{"formula": "ZrYCu", "sg": "Pnma", "xc": "ML-r²SCAN", "fraction of incident sunlight absorbed by an opaque specimen [%]": 42.7}
{"formula": "Y2CoAlRu4", "sg": "P3m1", "xc": "ML-r²SCAN", "fraction of incident sunlight absorbed by an opaque specimen [%]": 35.8}
{"formula": "Sc25Co3Ni2Bi10", "sg": "I4/mmm", "xc": "ML-r²SCAN", "fraction of incident sunlight absorbed by an opaque specimen [%]": 51.7}
{"formula": "Sr3YMg9", "sg": "Pma2", "xc": "ML-r²SCAN", "fraction of incident sunlight absorbed by an opaque specimen [%]": 26.4}
{"formula": "Ca6InHgRuAu", "sg": "P6_3/mmc", "xc": "ML-r²SCAN", "fraction of incident sunlight absorbed by an opaque specimen [%]": 38.3}
{"formula": "Sr2Ga3B3Au2", "sg": "P4/mmm", "xc": "ML-r²SCAN", "fraction of incident sunlight absorbed by an opaque specimen [%]": 40.8}
{"formula": "Ta3Rh2Ge3", "sg": "Cmcm", "xc": "ML-r²SCAN", "fraction of incident sunlight absorbed by an opaque specimen [%]": 44.9}
{"formula": "ScNb5", "sg": "Cmmm", "xc": "ML-r²SCAN", "fraction of incident sunlight absorbed by an opaque specimen [%]": 31.6}
{"formula": "Mg4PdCu3", "sg": "P4/mmm", "xc": "ML-r²SCAN", "fraction of incident sunlight absorbed by an opaque specimen [%]": 17.6}
{"formula": "Ti2Nb6Sn", "sg": "C2/m", "xc": "ML-r²SCAN", "fraction of incident sunlight absorbed by an opaque specimen [%]": 36.0}
{"formula": "Mg6Mo4Pt3N5", "sg": "I-4m2", "xc": "ML-r²SCAN", "fraction of incident sunlight absorbed by an opaque specimen [%]": 46.1}
{"formula": "Cu4AgZn8", "sg": "I4/mmm", "xc": "ML-r²SCAN", "fraction of incident sunlight absorbed by an opaque specimen [%]": 24.8}